Estimated by a model fitted to DFT

When the W_Hf–Li_Hf complex in monoclinic HfO2 in P21/c, no. 14 is calculated with ML-estimated HSE, the Eb (isolated defects minus complex) for (Li_Hf–W_Hf)^{••} formed from Li_Hf^{×} + W_Hf^{••} is 0.36 eV.
We ran estimated r²SCAN on interstitial tantalum diffusion in θ-Al2O3 in C2/m, no. 12 (q = +4) and found that its migration barrier is 1.72 eV.